Estimated by a model fitted to DFT

With ML-predicted HSE06, we obtain for the F_Ge-N_Ge complex in diamond-cubic Ge (space group Fd-3m) a neutral-state association energy of 2.57 eV.
With ML-predicted r2SCAN, we obtain for interstitial Ru in charge state +1 in In2O3 (bixbyite) a hopping barrier for long-range diffusion of 1.34 eV.
With surrogate HSE06, we obtain for a complex of lanthanum on the hafnium site and a V_Hf vacancy in HfZrO4 (space group Pc) (an ordered alloy) a binding energy (positive if they attract) (Fermi level at the conduction band's bottom) of -0.16 eV.
With estimated HSE06, we obtain for Sn on the Al site paired with a Cu interstitial in α-Al2O3 (remark: shallow levels aren't counted) an energy of the +3/+2 transition above the valence band top of 2.14 eV.